Estimates, from a fitted model

Columns: ML-estimated high-frequency relative permittivity; ML-estimated Debye temperature [K]; ML-estimated atomic volume [Å³/atom]; ML-estimated fundamental gap [eV]
Ti0.7Si0.3O2 | 4.73, 685, 11.23, 3.37